crystal & symmetry & theory & plasma frequency [eV] \\
\hline
tetragonal Cu5FTe2 & I-4c2, No. 120 & ML-r2SCAN+rVV10 & 2.07 \\